Surrogate-model predictions

With estimated r2SCAN+rVV10, we obtain for a tetragonal Cu2ZnGeS4(110)/cubic ZrO2(110) stack an interface separation energy of 0.89 J/m2. With estimated r2SCAN+rVV10, we obtain for a cubic Na3OCl(100)/tetragonal ZnIn2Te4(001) stack an interface separation energy of 1.15 J/m2. Calculations on Pm-3m CuAu3(111) on Fd-3m ScNi2(100) with estimated r2SCAN+rVV10 yield an interface separation energy of 3.42 J/m2. With estimated r2SCAN+rVV10, we obtain for a tetragonal Pt2Si(101)/orthorhombic Mg2SiO4(100) stack (remark: this method failed a lab check: work of separation) an interface separation energy of 0.92 J/m2.